{"formula": "ScPtAg", "sg": "F-43m, no. 216", "xc": "ML-r2SCAN+rVV10", "bulk modulus [GPa]": 127}
{"formula": "Cu alloyed with Y (T = 750 K)", "xc": "ML-r2SCAN meta-GGA", "free energy of segregation to grain boundaries [eV]": -1.42}
{"formula": "K2ZnSnO3", "sg": "P213", "xc": "ML-r2SCAN meta-GGA", "shear modulus [GPa]": 15.5}
{"formula": "Hf3Sr10Ba5N12F6", "sg": "P63, no. 173", "xc": "ML-r2SCAN meta-GGA", "bulk modulus [GPa]": 67}
{"formula": "GaN channel with an amorphous Lu0.8Y0.2O1.09N0.27 dielectric", "xc": "ML-r2SCAN with hybrid band edges", "remark": "a learned potential made the glass; this method failed a lab check", "electron barrier [eV]": 1.03}
{"formula": "Ba3O2Br", "sg": "C2/m, no. 12", "case": "(31-1) surface plane", "xc": "ML-r2SCAN meta-GGA", "surface energy [J/m²]": 0.25}
{"formula": "Mn", "sg": "I-43m, no. 217", "case": "dilute solid solution of aluminum", "xc": "ML-r2SCAN meta-GGA", "heat of solution from its element [eV]": -0.81}
{"formula": "SrTa2O6(100) (Pnma) on a Ba2HfS4(001) (I4/mmm) substrate", "xc": "ML-r2SCAN+rVV10", "remark": "this method failed a lab check", "work of separation [J/m²]": 0.81}